Estimates, from a fitted model

Table. ML-estimated highest phonon frequency [cm⁻¹].
Cd2.95Zn0.05As2: 220
Ca0.91Eu0.09B6: 1300
ZnSn(GeO3)3: 940
YAg(PS3)2: 590
AlC3Ti4: 690
K2RhC2: 1900
Cs2KMnN6Nb6: 690
Li2ZnO2: 630
Pr2NiSO6: 960
NiO8Pt3Sr: 650
BS3Sc: 900
CsNNa2: 360
Bi2FeO4: 630
Ag0.86Ge0.14: 160
Mo2ReO9: 1000
Mg0.994Co5.6Al0.003O0.401: 360
Sr4NiCl2O10: 950
Tm0.96S0.05Te0.95: 190
Cl6Cs2KY: 290
Na2CoAsHO3F4: 1500
FeCoAs2 (P63/mmc): 330
Cu4Er6S9Se8W2: 360
Co4Sb2S9: 400
CuO4Se: 940